Please note that all values here are machine-learned estimates of the indicated method's results, not actual calculations or measurements. Some random noise has been added.

The ML-predicted r2SCAN data give the interfacial work of separation for Y2O3(110) (bixbyite structure) coated with Co(0001), with a sheet density of 1.3e15 Cl atoms per cm² at the boundary (remark: not checked against measurements) as about 0.3 J/m².
The ML-predicted HSE06 prediction for the pair dissociation energy (energy needed to split the neutral pair into isolated neutral defects) of the nearest-neighbour configuration of the Sc_i defect and the Cr_Ge substitutional defect in SiGe is 2.5 eV.
This section concerns an interstitial H atom paired with the Nb_i defect at nearest-neighbour distance in SiGe (F-43m), whose pair stabilization energy (energy saved by combining two neutral defects into a neutral complex) in ML-predicted HSE06 is about 1.4 eV.
For a defect pair in SiGe with the Ni_Ge substitutional defect next to Be at a site normally held by Si, the neutral-pair binding energy (positive when the pair is more stable than its separate neutral parts) expected from ML-predicted HSE06 is about 0.0 eV.
The predicted binding energy for zinc-blende GaAs with Sc at an interstitial site sitting right next to an extra O atom between lattice sites (remark: all defects neutral), using ML-predicted HSE06, is 1.45 eV.
The ML-predicted HSE06 data give the defect-pair binding energy for SiGe with an extra C atom between lattice sites sitting right next to a single Cr atom replacing Ge (remark: all defects neutral) as 2.7 eV.
According to ML-predicted HSE06, the interstitial-to-cluster binding energy for a cluster of four Si substituted next to a vacancy in Ge after capturing C at an interstitial site (remark: all defects neutral) equals about 5.6 eV.
What does ML-predicted HSE06 give for the binding energy (drop in energy from two distant neutral defects to one neutral pair) of a pair of adjacent defects in germanium comprising the Zn_i defect and the Cu interstitial? 0.6 eV.
Next is one vanadium atom in an interstitial position directly beside one Cd atom in place of a host Al atom in Al2O3 (C2/m) (remark: all defects neutral), where ML-predicted HSE06 puts the pairwise binding energy at about 5.9 eV.
The entry for ScGa3 on Si(110) with Al at an interstitial site at the interface (remark: an idealized interface) records the ML-predicted r2SCAN segregation energy (energy change on moving the dopant from inside the semiconductor to its most stable interface site) as -2.5 eV.
Estimated segregation energy per atom (most stable interface position minus a position inside the semiconductor) for a single Au interstitial at the buried interface of OsO2 (relaxed from COD 9007542)-covered SiGe(001) (remark: an idealized interface) (ML-predicted r2SCAN): -3.0 eV.
ML-predicted HSE06 predicts the binding energy (energy released when two neutral defects form a neutral pair) for H on the O sublattice and Na on the Sn sublattice on neighbouring sites in rutile SnO2 to be 2.39 eV.
Within ML-predicted r2SCAN, the work of separation after relaxation for a film of W(110) on delafossite-type PtCoO2(11-20) with a sheet density of 1.4e15 B atoms per cm² at the interface (remark: not checked against measurements) comes to 2.99 J/m2.
For a vacancy with one Sn on neighbouring lattice sites in silicon with the H interstitial attached, the ML-predicted HSE06 capture energy (drop in energy on adding one neutral interstitial to the neutral cluster) is about 2.3 eV.
Next is the In(101)/Al-ended γ-LiAlO2-type LiAlO2(101) interface after the addition of 1.1e15 atoms/cm² of H (remark: not checked against measurements), where ML-predicted r2SCAN puts the relaxed work of separation (impurity left on the energetically preferred surface) at 0.01 J/m².
If you need the binding energy (neutral pair relative to its separate neutral parts, positive if bound) for a pair of adjacent defects in Ge (Fd-3m) comprising the Re-on-Ge substitution and a single Cu interstitial, ML-predicted HSE06 gives 1.6 eV.
Result for the Cl-on-Ge substitution next to Nb at an interstitial site in germanium, ML-predicted HSE06 level, pair stabilization energy (energy saved by combining two neutral defects into a neutral complex): 2.18 eV.
